We used a machine-learned model to estimate what the named method would give for every value below; these are not calculations or measurements. Some random noise has been added.

The estimated r2SCAN result for the segregation energy (energy change on moving the dopant from inside the semiconductor to its most stable interface site) of the nitrogen interstitial at the plane of contact between Er<sub>3</sub>Si<sub>5</sub> and Si(110) (remark: an idealized interface) is -2.10 eV.
Note on the TaSi<sub>2</sub> (CrSi2 type)/Ge(110) interface with a substitutional beryllium atom (remark: an idealized interface): bulk-to-interface segregation energy with estimated r2SCAN is -0.5 eV.
What does estimated r2SCAN give for the energy of segregation (dopant at the optimal interface site minus dopant in the semiconductor) of aluminum on the Si sublattice at the Si(001) face beneath a layer of NbNi<sub>3</sub> (remark: an idealized interface)? -1.11 eV.
The best-site segregation energy (interface minus semiconductor interior) for a substitutional bismuth atom at the interface that Ge(110) forms with In (remark: an idealized interface), according to estimated r2SCAN, is -1.77 eV.
In the case of the Lu<sub>3</sub>Si<sub>5</sub> (AlB2 type with ordered vacancies)/Ge(001) heterointerface hosting the Ta_i defect (remark: an idealized interface), the segregation energy (final minus initial energy as the dopant leaves the semiconductor interior for the best interface site) from estimated r2SCAN is about -3.6 eV.
For a system consisting of substitutional magnesium at an interface site in the ScIr<sub>2</sub>/SiGe(110) stack (remark: an idealized interface), the estimated r2SCAN segregation energy (final minus initial energy as the dopant leaves the semiconductor interior for the best interface site) is about -2.0 eV.
We consider beryllium on a host lattice site at the interface that Si(110) forms with Os (remark: an idealized interface), for which the estimated r2SCAN segregation energy (minimum dopant energy over interface sites minus its energy within the semiconductor) is -2.59 eV.
Checked the estimated r2SCAN segregation energy per dopant atom for the TaN (rock salt)/Si(111) interface with carbon substituting for Si (remark: an idealized interface) and got -1.08 eV.
The estimated r2SCAN result for the segregation energy per atom (most stable interface position minus a position inside the semiconductor) of substitutional phosphorus in the interfacial region of CaSi (CrB type)/Ge(110) (remark: an idealized interface) is -1.03 eV.
Note on the Cu_i defect at the plane of contact between PtGe<sub>2</sub> and Ge(111) (remark: an idealized interface): solute segregation energy (energy with the dopant at its preferred interface site less that with it in the semiconductor) with estimated r2SCAN is about -1.86 eV.
For the iron interstitial placed at the Pd-on-Si(001) interface (remark: an idealized interface), the segregation energy (final minus initial energy as the dopant leaves the semiconductor interior for the best interface site) expected from estimated r2SCAN is about -2.1 eV.
System: a substitutional boron atom at the junction of a-ScTaO<sub>4</sub> and Si(001) (remark: an idealized interface; a learned potential made the glass); functional: estimated r2SCAN; best-site segregation energy (interface minus semiconductor interior): -0.07 eV.
In estimated r2SCAN, the dopant segregation energy associated with boron at a site normally held by Si placed at the a-Y<sub>0.8</sub>Al<sub>0.2</sub>O<sub>1.5</sub>-on-Si(001) interface (remark: an idealized interface; a learned potential made the glass) is -0.4 eV.
What does estimated r2SCAN give for the interface segregation energy (referenced to the dopant inside the semiconductor, negative if the best interface site attracts it) of the Os/Si(110) heterointerface hosting sodium at an interstitial site (remark: an idealized interface)? -1.8 eV.
Estimated r2SCAN predicts the segregation energy (minimum dopant energy over interface sites minus its energy within the semiconductor) for a single selenium atom replacing Ge sitting between the HfSi (FeB type) film and the Ge(110) surface (remark: an idealized interface) to be -2.92 eV.
For reference, the estimated r2SCAN interface segregation energy (referenced to the dopant inside the semiconductor, negative if the best interface site attracts it) for a single indium atom replacing Si where NiAs<sub>2</sub> meets Si(001) (remark: an idealized interface) is about -1.1 eV.
